Estimates for ideal, clean interfaces

{"compound": "body-centered cubic tungsten (110) grown on monoclinic Ni5Ge3 (110)", "method": "surrogate r2SCAN+rVV10", "work of separation [J/m²]": 4.28}
{"compound": "hexagonal titanium (10-11) grown on orthorhombic tungsten diphosphide (010)", "method": "surrogate r2SCAN+rVV10", "work of separation [J/m²]": 4.82}
{"compound": "monoclinic tantalum pentoxide (110) grown on cubic boron phosphide (110)", "method": "surrogate r2SCAN+rVV10", "work of separation [J/m²]": 0.83}
{"compound": "Pm-3m CoAl(100) on F-43m ZnTe(110)", "method": "surrogate r2SCAN+rVV10", "remark": "this method failed a lab check: work of separation", "work of separation [J/m²]": 2.48}
{"compound": "L12 TmIn3 (100) grown on cubic lead telluride (100)", "method": "surrogate r2SCAN+rVV10", "remark": "this method failed a lab check: work of separation", "work of separation [J/m²]": 1.26}
{"compound": "orthorhombic palladium disulfide (001) grown on tetragonal barium peroxide (001)", "method": "surrogate r2SCAN+rVV10", "work of separation [J/m²]": 0.48}
{"compound": "trigonal GST (0001) grown on cubic strontium oxide (100)", "method": "surrogate r2SCAN+rVV10", "work of separation [J/m²]": 0.36}
{"compound": "V(110) on Al2SiO5(001) (andalusite structure)", "method": "surrogate r2SCAN+rVV10", "remark": "this method failed a lab check: a work of adhesion's change between two substrates", "work of separation [J/m²]": 1.83}
{"compound": "Fd-3m ZrMo2(111) on R3m InSe(0001)", "method": "surrogate r2SCAN+rVV10", "remark": "this method failed a lab check: work of separation", "work of separation [J/m²]": 2.09}
{"compound": "cubic LaCd (111) grown on L12 ThRh3 (111)", "method": "surrogate r2SCAN+rVV10", "work of separation [J/m²]": 3.26}
{"compound": "tetragonal Hf5Te4 (110) grown on cubic calcium oxide (100)", "method": "surrogate r2SCAN+rVV10", "remark": "this method failed a lab check: work of separation", "work of separation [J/m²]": 0.57}
{"compound": "hexagonal nickel arsenide (10-10) grown on palmierite-type Ba3P2O8 (0001)", "method": "surrogate r2SCAN+rVV10", "remark": "this method failed a lab check: work of separation", "work of separation [J/m²]": 0.36}
{"compound": "P63/mmc Ru(10-10) on P63/mmc La(0001)", "method": "surrogate r2SCAN+rVV10", "work of separation [J/m²]": 4}
{"compound": "F-43m NbRuSb(110) on P42/nmc HfO2(100)", "method": "surrogate r2SCAN+rVV10", "work of separation [J/m²]": 1.94}
{"compound": "hexagonal Nb2AlC (0001) grown on cubic indium antimonide (110)", "method": "surrogate r2SCAN+rVV10", "remark": "this method failed a lab check: work of separation", "work of separation [J/m²]": 2.53}
{"compound": "Im-3m Na(110) on P63/mmc WB2(10-12)", "method": "surrogate r2SCAN+rVV10", "work of separation [J/m²]": 1.53}